Calculated results with some random noise added

- monoclinic zirconium oxide [P2<sub>1</sub>/c, No. 14], (N<sub>O</sub> + Ti<sub>Zr</sub>) complex: approximate HSE06 double acceptor level (2-/-) above E<sub>v</sub> 3.86 eV
- θ-aluminium oxide, diffusion of interstitial Au, q = -1: approximate r2SCAN (remark: In r2SCAN a form with the displaced host atom further from the guest, or the host further rearranged, lies up to 0.5 eV below the lowest compact form) migration energy (E<sub>m</sub>) parallel to [0 1 0] 0.59 eV
- diamond cubic Si [Fd-3m], Ge on Si's site next to S on Si's site: approximate HSE06 pair binding energy (positive = bound) for neutral defects 0.47 eV
- wurtzite GaN [P63mc], P on N's site next to a vacancy of N: approximate HSE06 donor level (0/+) above E<sub>v</sub> 2.42 eV
- monoclinic hafnium dioxide [P2<sub>1</sub>/c, No. 14], (Nb<sub>Hf</sub> + Sc<sub>Hf</sub>) complex: approximate HSE06 pair binding energy (positive = bound) for (Nb<sub>Hf</sub>–Sc<sub>Hf</sub>)<sup>•</sup> formed from Nb<sub>Hf</sub><sup>•</sup> + Sc<sub>Hf</sub><sup>×</sup> 0.25 eV
- wurtzite aluminium nitride, (Ge<sub>Al</sub> + V<sub>N</sub>) complex: approximate HSE06 (remark: Ge_Al–v_N(-4) may not be converged; a lower state of Ge_Al–v_N(-3) may be missing) transition level (4-/3-) below E<sub>c</sub> 0.83 eV
- 4H-SiC [P63mc], P on Si's site next to vanadium (V, which isn't a vacancy) on Si's site: approximate HSE06 double donor level (+/2+) below E<sub>c</sub> 2.85 eV